These calculated values have been blurred a little, so none is exact

wurtzite GaN (space group P63mc), C_Ga-Mg_Ga pair by approximate HSE06 → equilibrium binding energy at mid-gap 0.89 eV
cubic Y2O3, N on O's site next to Si on Y's site by approximate HSE06 → binding energy with pair and constituents neutral 3.84 eV
monoclinic HfO2, Ti_Hf-V_O complex by approximate HSE06 → binding energy in the neutral charge state 1.18 eV
β-Si3N4, complex of Mg replacing a Si atom and substitutional Mg on the Si sublattice by approximate HSE06 (remark: the host may rearrange around Mg_Si–Mg_Si(0)) → stabilization energy of the pair in Mg_Si(0) + Mg_Si(0) → Mg_Si–Mg_Si(0) 1.7 eV
4H-SiC, Ti substituting for Si in the first coordination shell of S on the C sublattice by approximate HSE06 → binding energy of the complex formed via S_C(0) + Ti_Si(0) → S_C–Ti_Si(0) 1.22 eV
α-Al2O3, F_O-N_O pair by approximate HSE06 → pair binding energy at total charge -2 -0.1 eV
wurtzite BeO, single H interstitial in the first coordination shell of a vacancy on the Be sublattice by approximate HSE06 → binding energy, neutral complex from neutral partners 7.77 eV
cubic Sc2O3 (space group Ia-3), Si_Sc-V_O complex by approximate HSE06 → reaction energy gain for Si_Sc(-1) + v_O(0) → Si_Sc–v_O(-1) 1.34 eV
In0.5Ga0.5As, with In and Ga in alternate (001) planes (the real alloy is mostly random), extra H atom between lattice sites adjacent to a single C atom replacing As by approximate HSE06 → Fermi-level-dependent binding energy at the conduction band's bottom 1.58 eV
bixbyite In2O3, N on O's site next to interstitial H by approximate HSE06 → Fermi-level-dependent binding energy at the conduction band's bottom 1.06 eV
HfZrO4 (space group Pc), nearest-neighbor pair of Ta in place of one Hf atom and a La_Hf substitution, an ordered alloy by approximate HSE06 (remark: the host may rearrange around La_Hf–Ta_Hf(+2); the host may rearrange around La_Hf(+1)) → binding energy of the pair in charge state +2 0.23 eV
β-Ga2O3, complex of iron substituting for gallium and zinc at a gallium site by approximate HSE06 → neutral-state association energy 0.6 eV